Values estimated by a neural network for possibly hypothetical materials (not calculations):

According to ML-r2SCAN with hybrid band edges, a-Si0.7B0.3O1.85 deposited on 1L-MoS2 (remark: a learned potential made the glass; this method failed a lab check) has a conduction-band offset ΔEc (barrier for electrons) of 3.46 eV.
At the ML-r2SCAN with hybrid band edges level, a-Si0.6Al0.4O1.8 deposited on 1L-WS2 (remark: a learned potential made the glass; this method failed a lab check) shows a conduction-band offset ΔEc (barrier for electrons) of 2.34 eV.
According to ML-r2SCAN with hybrid band edges, a-TaO1.82N0.45 deposited on AlGaAs2 (remark: a learned potential made the glass; this method failed a lab check) has a conduction-band offset ΔEc (barrier for electrons) of 0.12 eV.
According to ML-r2SCAN with hybrid band edges, a-Si0.7Nb0.3O2.15 deposited on Si (remark: a learned potential made the glass; this method failed a lab check) has a conduction-band offset ΔEc (barrier for electrons) of 1.17 eV.